Q: What does ML-r²SCAN give for Ca3Mo deposited on HfO2 (remark: a learned potential made the glass; this method failed a lab check)?
A: The EWF is 3.25 eV.

Q: What does ML-r²SCAN give for Bi3Co deposited on ZrO2, with 7 interfacial O atoms per nm² (remark: a learned potential made the glass; this method failed a lab check)?
A: The EWF is 4.92 eV.

Q: What does ML-r²SCAN give for crystalline NbPtC2 deposited on HfO2, with 7 interfacial O atoms per nm² (remark: a learned potential made the glass; this method failed a lab check)?
A: The EWF is 4.62 eV.

Task: estimate the ML-r²SCAN result for Sn deposited on ZrO2 (remark: a learned potential made the glass; this method failed a lab check).
Answer: EWF 4.21 eV

Task: estimate the ML-r²SCAN result for AlSr deposited on SiO2 (remark: a learned potential made the glass; this method failed a lab check).
Answer: EWF 2.87 eV

Task: estimate the ML-r²SCAN result for ReSb deposited on ZrO2 (remark: a learned potential made the glass; this method failed a lab check).
Answer: EWF 4.57 eV

Task: estimate the ML-r²SCAN result for CdTa deposited on ZrO2 (remark: a learned potential made the glass; this method failed a lab check).
Answer: EWF 3.82 eV

Task: estimate the ML-r²SCAN result for Os3Ti deposited on HfO2 (remark: a learned potential made the glass; this method failed a lab check).
Answer: EWF 4.14 eV

Q: What does ML-r²SCAN give for crystalline Co deposited on HfO2 (remark: a learned potential made the glass; this method failed a lab check)?
A: The EWF is 4.46 eV.

Task: estimate the ML-r²SCAN result for Ti3Sb deposited on SiO2 (remark: a learned potential made the glass; this method failed a lab check).
Answer: EWF 4.01 eV

Q: What does ML-r²SCAN give for crystalline NbTiN2 on amorphous Al2O3 with 4.5 O/nm² between them (remark: a learned potential made the glass; this method failed a lab check)?
A: The EWF is 5.30 eV.

Task: estimate the ML-r²SCAN result for crystalline W3Lu deposited on ZrO2 (remark: a learned potential made the glass; this method failed a lab check).
Answer: EWF 3.67 eV

Task: estimate the ML-r²SCAN result for Ba3Hf on amorphous SiO2 (remark: a learned potential made the glass; this method failed a lab check).
Answer: EWF 2.81 eV

Task: estimate the ML-r²SCAN result for crystalline MoNb deposited on Al2O3 (remark: a learned potential made the glass; this method failed a lab check).
Answer: EWF 4.11 eV

Q: What does ML-r²SCAN give for PbHf deposited on Al2O3, with 2 interfacial O atoms per nm² (remark: a learned potential made the glass; this method failed a lab check)?
A: The EWF is 3.95 eV.

Q: What does ML-r²SCAN give for Ta3Fe deposited on HfO2 (remark: a learned potential made the glass; this method failed a lab check)?
A: The EWF is 3.74 eV.

Task: estimate the ML-r²SCAN result for HfMo deposited on HfO2, with 2 interfacial O atoms per nm² (remark: a learned potential made the glass; this method failed a lab check).
Answer: EWF 3.67 eV

Q: What does ML-r²SCAN give for Mg3Si on amorphous Al2O3 with 7 O/nm² between them (remark: a learned potential made the glass; this method failed a lab check)?
A: The EWF is 3.37 eV.

Task: estimate the ML-r²SCAN result for crystalline RhW deposited on HfO2, with 2 interfacial O atoms per nm² (remark: a learned potential made the glass; this method failed a lab check).
Answer: EWF 4.50 eV

Q: What does ML-r²SCAN give for Mg3Al deposited on ZrO2 (remark: a learned potential made the glass; this method failed a lab check)?
A: The EWF is 3.51 eV.

Task: estimate the ML-r²SCAN result for Zn3Ba deposited on ZrO2 (remark: a learned potential made the glass; this method failed a lab check).
Answer: EWF 3.54 eV

Task: estimate the ML-r²SCAN result for crystalline ScTiN2 deposited on Al2O3, with 4.5 interfacial O atoms per nm² (remark: a learned potential made the glass; this method failed a lab check).
Answer: EWF 4.91 eV

Q: What does ML-r²SCAN give for LaRu on amorphous HfO2 (remark: a learned potential made the glass; this method failed a lab check)?
A: The EWF is 3.31 eV.

Q: What does ML-r²SCAN give for crystalline TiWN2 deposited on SiO2 (remark: a learned potential made the glass; this method failed a lab check)?
A: The EWF is 3.58 eV.